Compound  Space group  Case  Method  Remark  Result
Ba2Lu2O5  Cmc21, No. 36  (112) surface plane  ML-DFT (r2SCAN)  -  surface energy 0.89 J/m2
BaPu(PO4)2  C2/m, No. 12  -  ML-r2SCAN+U  -  ΔEf -3.07 eV/atom
rhombohedral RbPrSe2(10-14)/hexagonal WN(0001) stack  -  -  ML-r2SCAN+rVV10  this method failed a lab check  interface separation energy 1.76 J/m2
Sr2SiO4  P21/c  (011) surface, from the bulk band edges  ML-hybrid DFT (HSE06)  -  VBM depth below vacuum 6.39 eV
La5YAs2S3N2  C2/m  neutral La vacancy, La-rich  ML-DFT (r2SCAN)  -  ΔEf 6.42 eV
Ba2BeO3  P-1, No. 2  (101) surface plane  ML-DFT (r2SCAN)  -  surface energy 0.58 J/m2
a-Zn–In–W–O (29.9 at.% Zn, 12.5 at.% In, 2.2 at.% W and 55.4 at.% O)  -  -  ML-r2SCAN+rVV10  a learned potential made the glass  Young's modulus 95 GPa
PaHf2  P-6m2, No. 187  -  ML-r2SCAN+rVV10  -  modulus of rigidity 57 GPa
amorphous Ga0.6Y0.4O1.5 on monolayer MoSe2  -  -  ML-r2SCAN with hybrid band edges  a learned potential made the glass; this method failed a lab check  electron barrier height 1.23 eV
BaFeSi  P-6m2, No. 187  -  ML-DFT (r2SCAN)  -  estimated E_gap 0.00 eV
MgSi2  I4/mmm  (101) surface  ML-r2SCAN+rVV10  -  E_vac − EF 4.10 eV
Cu2In2TeS3  C2, No. 5  silver interstitial defect  an ML model of the study of a defect (r2SCAN, against HSE06's band edges)  further charges may be stable  defect formation enthalpy at mid-gap EF under the growth conditions most favourable to the defect 1.25 eV
Y3SiAl  P4/mmm, No. 123  -  ML-DFT (r2SCAN)  -  ΔEf -0.51 eV/atom
AlGaN2(0001) with a MoN overlayer  -  -  ML-r2SCAN with HSE06 band edges  this method failed a lab check  n-type Schottky barrier 1.34 eV
La3Sb2Se  P-3m1, No. 164  -  ML-r2SCAN+rVV10  -  plasma frequency ωp 3.14 eV
cubic ScPt(110)/rhombohedral Bi2GeTe4(0001) interface  -  -  ML-r2SCAN+rVV10 with HSE06 band edges  this method failed a lab check  n-type Schottky barrier -0.46 eV